crystal & space group & theory & plasma frequency [eV] \\
\hline
Ca2AgAu & Immm & ML-DFT-r2SCAN & 5.4 \\
monoclinic RhIrB$_2$ & #12 & ML-DFT-r2SCAN & 4.4 \\
cubic V$_7$Fe$_9$Sb$_8$ & #216 & ML-DFT-r2SCAN & 1.4 \\
tetragonal GdTeAuS$_2$O$_2$ & #129 & ML-DFT-r2SCAN & 2.7 \\
BaAg8Al4 & I4/mmm & ML-DFT-r2SCAN & 4.7 \\
orthorhombic CoNi$_2$Se$_4$ & #65 & ML-DFT-r2SCAN & 3.1 \\
Nd5Se4 & P1 & ML-DFT-r2SCAN & 2.0 \\
cubic VMn$_3$Al$_2$ & #225 & ML-DFT-r2SCAN & 4.2 \\
monoclinic Mn$_2$Co$_3$Pd$_3$W$_4$ & #6 & ML-DFT-r2SCAN & 2.3 \\
orthorhombic Mo$_2$CrSi$_2$ & #71 & ML-DFT-r2SCAN & 3.0 \\
hexagonal Gd$_6$CoTe$_2$ & #189 & ML-r2SCAN+rVV10 & 1.9 \\
monoclinic NiMoTe$_4$ & #14 & ML-DFT-r2SCAN & 1.2 \\